Estimated by a model fitted to DFT

zincite (ZnO), complex of C in an interstitial position and a N atom occupying an O lattice site (C<sub>i</sub>–N<sub>O</sub>) | ML-estimated HSE (remark: shallow levels aren't counted) | transition level below conduction band (+1/0): 0.16 eV
Hf1 O2 (Pca2<sub>1</sub>, No. 29), complex of a Ta atom occupying a Hf lattice site and a Lu atom occupying a Hf lattice site (Ta<sub>Hf</sub>–Lu<sub>Hf</sub>) | ML-predicted HSE | binding energy (positive if they attract) (Lu_Hf(0) + Ta_Hf(+1) → Lu_Hf–Ta_Hf(+1)): 0.11 eV
wurtzite AlN, complex of O in an interstitial position and a Si atom occupying a N lattice site (O<sub>i</sub>–Si<sub>N</sub>) | ML-predicted HSE | binding energy (positive if they attract) (Si_N(+1) + O_i(0) → Si_N–O_i(+1)): 2.54 eV
cubic Y2O3 (Ia-3), Te on O's site next to W on Y's site | surrogate HSE | binding energy (positive if they attract) (Te_O(-1) + W_Y(-2) → Te_O–W_Y(-3)): 1.6 eV
orthorhombic YF<sub>3</sub> (Pnma, No. 62), Co<sub>i</sub> diffusion, q=0 | ML-r²SCAN | migration barrier: 0.72 eV
wurtzite BeO (P6<sub>3</sub>mc, No. 186), Ti<sub>i</sub> diffusion, q=+2 | ML-r²SCAN | migration barrier: 1.54 eV
hexagonal GaN, complex of the N vacancy and a F atom occupying a N lattice site (V<sub>N</sub>–F<sub>N</sub>) | ML-estimated HSE | binding energy (positive if they attract) (F_N(+2) + v_N(+1) → F_N–v_N(+3)): -0.69 eV
Al2O3 (C2/m), Mo migration by the interstitial mechanism, θ-phase, charge 0 | ML-predicted r²SCAN | migration barrier: 0.59 eV
Si2N2O (Cmc21), In on Si's site next to interstitial Cu | ML-predicted HSE | binding energy (positive if they attract) (between neutral defects): 5.29 eV
A-La<sub>2</sub>O<sub>3</sub>, complex of a P atom occupying a La lattice site and a Cl atom occupying an O lattice site (P<sub>La</sub>–Cl<sub>O</sub>) | ML-estimated HSE | binding energy (positive if they attract) (between neutral defects): 1.26 eV
zincblende GaAs (F-43m, No. 216), complex of Be in an interstitial position and a Hf atom occupying a Ga lattice site (Be<sub>i</sub>–Hf<sub>Ga</sub>) | ML-estimated HSE | binding energy (positive if they attract) (Fermi level at the valence band's top): -0.57 eV
rutile TiO<sub>2</sub> (P4<sub>2</sub>/mnm, No. 136), complex of a Nb atom occupying a Ti lattice site and a Mg atom occupying a Ti lattice site (Nb<sub>Ti</sub>–Mg<sub>Ti</sub>) | ML-estimated HSE | binding energy (positive if they attract) (between neutral defects): 2.77 eV
4H-SiC, complex of a Fe atom occupying a C lattice site and a B atom occupying a Si lattice site (Fe<sub>C</sub>–B<sub>Si</sub>) | ML-HSE | binding energy (positive if they attract) (between neutral defects): 3.09 eV
diamond cubic Si, complex of a Ta substitutional and an As substitutional (Ta<sub>Si</sub>–As<sub>Si</sub>) | estimated HSE | binding energy (positive if they attract) (between neutral defects): 0.61 eV
Hf1 O4 Zr1 (Pc, No. 7), complex of a C atom occupying a Zr lattice site and a B atom occupying a Zr lattice site (C<sub>Zr</sub>–B<sub>Zr</sub>), ordered arrangement of the alloy atoms | ML-predicted HSE (remark: shallow levels aren't counted) | transition level above valence band (0/-1): 1.33 eV
monoclinic ZrO2 (P21/c), Zn on Zr's site next to interstitial F | estimated HSE | binding energy (positive if they attract) (Zn_Zr(0) + F_i(0) → Zn_Zr–F_i(0)): 1.35 eV
C (Fd-3m, No. 227), complex of Be in an interstitial position and a Pt substitutional (Be<sub>i</sub>–Pt<sub>C</sub>) | estimated HSE | binding energy (positive if they attract) (Pt_C(-1) + Be_i(+1) → Pt_C–Be_i(0)): 3.05 eV
rutile GeO2 (P42/mnm), B on Ge's site next to Ta on Ge's site | surrogate HSE (remark: shallow levels aren't counted) | transition level above valence band (+1/0): 0.26 eV
β-Ga<sub>2</sub>O<sub>3</sub> (C2/m, No. 12), diffusion of the Mn<sub>Ga</sub>-V<sub>Ga</sub> complex, q=-3 | surrogate r²SCAN | migration barrier: 2.07 eV
zincblende BN (F-43m, No. 216), diffusion of the Ca<sub>B</sub>-V<sub>B</sub> complex, q=-4 | surrogate r²SCAN | migration barrier: 3.39 eV
zincblende ZnSe (F-43m, No. 216), Cu<sub>i</sub> diffusion, q=+2 | ML-predicted HSE | migration barrier: 0.41 eV
zincblende SiGe, complex of the Ge vacancy and a Mg atom occupying a Si lattice site (V<sub>Ge</sub>–Mg<sub>Si</sub>), ordered arrangement of the alloy atoms | ML-HSE | binding energy (positive if they attract) (between neutral defects): 1.91 eV
alpha-quartz SiO<sub>2</sub>, complex of a Te atom occupying an O lattice site and a Ga atom occupying a Si lattice site (Te<sub>O</sub>–Ga<sub>Si</sub>) | ML-predicted HSE | binding energy (positive if they attract) (Ga_Si(0) + Te_O(+1) → Ga_Si–Te_O(+1)): 3.57 eV
hafnon (HfSiO<sub>4</sub>), complex of an Y atom occupying a Hf lattice site and a Mn atom occupying a Hf lattice site (Y<sub>Hf</sub>–Mn<sub>Hf</sub>) | estimated HSE (remark: shallow levels aren't counted) | transition level above valence band (-1/-2): 2.88 eV
CuAu-type InGaAs<sub>2</sub>, complex of a Ge atom occupying a Ga lattice site and a Cl atom occupying an As lattice site (Ge<sub>Ga</sub>–Cl<sub>As</sub>), ordered arrangement of the alloy atoms | estimated HSE | binding energy (positive if they attract) (Cl_As(0) + Ge_Ga(+1) → Cl_As–Ge_Ga(+1)): 0.42 eV
c-In<sub>2</sub>O<sub>3</sub>, complex of Ni in an interstitial position and a Ti atom occupying an In lattice site (Ni<sub>i</sub>–Ti<sub>In</sub>) | ML-HSE | binding energy (positive if they attract) (Ti_In(+1) + Ni_i(+1) → Ti_In–Ni_i(+2)): -0.27 eV
β-Si<sub>3</sub>N<sub>4</sub>, complex of interstitial N and a Ge atom occupying a Si lattice site (N<sub>i</sub>–Ge<sub>Si</sub>) | surrogate HSE | binding energy (positive if they attract) (Ge_Si(0) + N_i(-3) → Ge_Si–N_i(-3)): 0.2 eV
fluorite-type CaF<sub>2</sub> (Fm-3m, No. 225), diffusion of the Sr<sub>Ca</sub>-V<sub>Ca</sub> complex, q=-2 | ML-r²SCAN | migration barrier: 2.53 eV
MgO (Fm-3m), Sn migration by the interstitial mechanism, rock-salt, charge 0 | ML-predicted r²SCAN | migration barrier: 0.57 eV
Ga1 In1 O4 Zn1 (P2/m, No. 10), complex of a Na atom occupying a Ga lattice site and a Mn atom occupying a Zn lattice site (Na<sub>Ga</sub>–Mn<sub>Zn</sub>), ordered arrangement of the alloy atoms | estimated HSE (remark: shallow levels aren't counted) | transition level above valence band (-1/-2): 2.15 eV